Estimates for ideal, clean interfaces

[ML-r2SCAN+rVV10] β′-TaRu(111)/cubic AuZn(110) interface: work of interfacial separation = 3.58 J m⁻²
[ML-r2SCAN+rVV10] cubic Cu₃Au(110)/body-centered tetragonal In(101) interface: work of interfacial separation = 2.16 J m⁻²
[ML-r2SCAN+rVV10] fluorite-type PrH₂(110)/tetragonal CdGeAs₂(100) interface (remark: this method failed a lab check: work of separation): work of interfacial separation = 1.56 J m⁻²
[ML-r2SCAN+rVV10] Pm-3m CuAu3(111) on I41/amd YSi2(001): work of interfacial separation = 2.29 J m⁻²
[ML-r2SCAN+rVV10] P63/mcm Zr5Al3C(10-11) on P63/mmc V2GaC(0001): work of interfacial separation = 3.94 J m⁻²
[ML-r2SCAN+rVV10] orthorhombic CrB(111)/tetragonal Sn(100) interface: work of interfacial separation = 1.9 J m⁻²
[ML-r2SCAN+rVV10] orthorhombic KAuO₂(010)/cubic NaCl(110) interface: work of interfacial separation = 0.24 J m⁻²
[ML-r2SCAN+rVV10] Sc(0001) on TiSi2(010) (C54 structure) (remark: this method has passed no lab check, and failed one on pairs that react): work of separation (WoS) = 3.36 J m⁻²
[ML-r2SCAN+rVV10] cubic HfRu(110)/cubic V₃Si(110) interface: work of interfacial separation = 4.65 J m⁻²
[ML-r2SCAN+rVV10] half-Heusler NbFeSb(100)/tetragonal Pb₂ZrTiO₆(110) [perovskite (100)] interface: work of interfacial separation = 1.76 J m⁻²
[ML-r2SCAN+rVV10] hexagonal Zr₅Ge₃(0001)/trigonal MgBr₂(0001) interface (remark: this method failed a lab check: work of separation): work of interfacial separation = 0.59 J m⁻²
[ML-r2SCAN+rVV10] P21/m Pt6Si5(001) on P63/mmc Mo2GaC(10-12): work of interfacial separation = 2.86 J m⁻²